Machine-learning estimates, not calculations

At the ML-predicted r2SCAN level, diffusion of interstitial I in hexagonal BN (singly positive) shows a migration barrier of 0.18 eV. At the ML-r2SCAN level, diffusion of interstitial Re in AlAs (singly negative) shows a migration barrier of 1.3 eV. According to ML-estimated HSE06, diffusion of interstitial Cu in bixbyite Sc2O3 (doubly positive) has a migration barrier of 1.16 eV. At the ML-r2SCAN level, I migration by the interstitial mechanism in Ga2O3 (C2/m) (β-phase, charge +3) shows a migration barrier of 1.04 eV. At the ML-predicted r2SCAN level, Fe migration by the interstitial mechanism in GaN (P63mc) (wurtzite, charge 0) shows a migration barrier of 0.96 eV. At the ML-r2SCAN level, Lu migration by the interstitial mechanism in TiO2 (I41/amd) (anatase, charge +3) shows a migration barrier of 1.41 eV. According to ML-estimated r2SCAN, diffusion of interstitial In in 3C-SiC (singly positive) has a migration barrier of 2.31 eV. According to ML-HSE06, diffusion of interstitial W in GaAs (triply positive) has a migration barrier of 1.71 eV.